Estimates from a network trained on simulations for materials that may not exist.

With ML-DFT (r2SCAN), we obtain for Ga₂In₅Rh₃ [C2/c, #15] a phonon free energy at 298 K of -45 meV atom⁻¹.

With ML-DFT (r2SCAN), we obtain for AgPd₂S₄ [Pm, #6] a phonon free energy at 298 K of -12 meV atom⁻¹.

Calculations on Ce2V5CoSe12 [R3] with ML-DFT (r2SCAN) yield a phonon free energy at 298 K of -30 meV atom⁻¹.

With ML-r2SCAN+rVV10, we obtain for Ni(NH3)2Br [Cmm2] a phonon free energy at 298 K of 186 meV atom⁻¹.

Calculations on CPu₂Sn [P6₃/mmc, #194] with ML-DFT (r2SCAN) yield a phonon free energy at 298 K of -37 meV atom⁻¹.

Calculations on Fe2CrGe [F-43m] with ML-DFT (r2SCAN) yield a phonon free energy at 298 K of -5 meV atom⁻¹.

With ML-DFT (r2SCAN), we obtain for palmierite-type Ba₃O₈P₂ a phonon free energy at 298 K of 41 meV atom⁻¹.

With ML-DFT (r2SCAN), we obtain for N₆Re₂STl₆ [P3̄m1, #164] a phonon free energy at 298 K of -26 meV atom⁻¹.

With ML-r2SCAN+rVV10, we obtain for hexagonal perovskite Cl₃NiRb a phonon free energy at 298 K of -37 meV atom⁻¹.

With ML-DFT (r2SCAN), we obtain for V3AlC [Cmcm] a phonon free energy at 298 K of 39 meV atom⁻¹.

With ML-r2SCAN+U, we obtain for NiO₆RhSr₂ [I4/m, #87] a phonon free energy at 298 K of 24 meV atom⁻¹.

Calculations on Cu₂GeS₃ [Cc, #9] with ML-r2SCAN+rVV10 yield a phonon free energy at 298 K of -8 meV atom⁻¹.